BZrCuBi [F-43m] by ML-r²SCAN → interband ε2 (0.5 eV) 23
La₃Ba₂Au₂Zn₄ [Immm, no. 71] by ML-r²SCAN → interband ε2 (0.5 eV) 81
MgCa₃Zn₈ [P3m1, no. 156] by ML-r²SCAN → interband ε2 (0.5 eV) 103
LaY₉Tl₁₀ [Cm, no. 8] by ML-r²SCAN → interband ε2 (0.5 eV) 57
Y₂Ti₃Ru [R3̄m, no. 166] by ML-r²SCAN → interband ε2 (0.5 eV) 70
LaHf₃Rh₄ [R3̄m, no. 166] by ML-r²SCAN → interband ε2 (0.5 eV) 61
Sc₂SiMgCu₂Al₃ [Amm2, no. 38] by ML-r²SCAN → interband ε2 (0.5 eV) 52
Ba₅CaZn₆ [Cmmm, no. 65] by ML-r²SCAN → interband ε2 (0.5 eV) 69
La₂Pd₆TaB [I4mm, no. 107] by ML-r²SCAN → interband ε2 (0.5 eV) 50
SrPdCuZn [R3m, no. 160] by ML-r²SCAN → interband ε2 (0.5 eV) 63
Sr₂CoPtSn₄ [Amm2, no. 38] by ML-r²SCAN → interband ε2 (0.5 eV) 41
NiPd4Zn3 [R-3m] by ML-r²SCAN → interband ε2 (0.5 eV) 71
Y₂LiSnSi [C2/m, no. 12] by ML-r²SCAN → interband ε2 (0.5 eV) 30
Sc₄GaAgPt₁₀ [Cmmm, no. 65] by ML-r²SCAN → interband ε2 (0.5 eV) 30
SrNiPt [P6₃/mmc, no. 194] by ML-r²SCAN → interband ε2 (0.5 eV) 32
YAg₂ [I4/mmm, no. 139] by ML-r²SCAN → interband ε2 (0.5 eV) 9
Ta₄N₃ [I4/mmm, no. 139] by ML-r²SCAN → interband ε2 (0.5 eV) 47
Ta₆Be₄Zn₅PdRu₆ [Pmm2, no. 25] by ML-r²SCAN → interband ε2 (0.5 eV) 41
Mg₂ScCu₆Pd₆ [P2/m, no. 10] by ML-r²SCAN → interband ε2 (0.5 eV) 72
Pd₆Zn₂B [R3̄, no. 148] by ML-r²SCAN → interband ε2 (0.5 eV) 59
Ba₆NO₃Br₂ [C2/m, no. 12] by ML-r2SCAN+rVV10 → interband ε2 (0.5 eV) 1.5
KPt₂B [P4/mmm, no. 123] by ML-r²SCAN → interband ε2 (0.5 eV) 14
Ir4PdB4 [P-1] by ML-r²SCAN → interband ε2 (0.5 eV) 51
CaPdAu₄ [Cmcm, no. 63] by ML-r²SCAN → interband ε2 (0.5 eV) 72